Estimates, from a fitted model

For each compound: ML-estimated band gap [eV]; ML-estimated enthalpy of formation ΔH_f [eV/atom]
Zn0.9Be0.1GeAs2 is 1.2 -0.22
W2YErO9 is 4.0 -3.0
SbSn2Se0.78I3O1.22 is 1.5 -0.70
Cu1.92Li0.08SnS3 is 1.1 -0.45
SmKSiSe4 [P21] is 2.6 -1.4
AgAl3Na2Se6 [C2/c] is 2.8 -1.1
PZn2YO6 is 5.2 -2.7
AgGaP2S6 is 2.6 -0.46
Br0.5Cl0.5 is 2.5 -0.12
InLaS3 [Pnma] is 1.6 -1.6
HgSnAg2SO3 is 1.7 -0.76
Ge0.03C0.97 is 4.7 0.07
NaAlI4O12 is 4.4 -0.9
CaZnGe1.6Si0.4O6 is 4.8 -2.4
BaSn0.94Mo0.06O3 is 3.2 -2.6
Gd4TiSe3.88S0.12O4 is 0.35 -2.9
ZrNa2TeO6 is 3.6 -2.3
Nb11Cu2O30 is 2.1 -2.7
Ni2SiSe4 is 0.9 -0.46
Fe1.02O0.46Se0.54 is 1.3 -0.8
SmAs2AgSe6 is 1.3 -0.61
PtCsBr3 is 2.0 -1.1
BDySe3 is 2.0 -1.2
BaFe0.49Nb0.51O3 is 2.1 -2.9
Mn3S4 is 1.5 -0.9
Sn0.3Co0.7O2 is 1.2 -1.2
Li2.7Na0.3N is 2.2 -0.41
BiHgCsSe3 is 1.4 -0.62
ZnNaN [F-43m] is 1.4 -0.23
AgNdSb2O7 is 2.9 -2.0
Al0.12Ge1.88Sb2Te2S3 is 1.0 -0.29
TaGaSr4S8 is 2.5 -1.8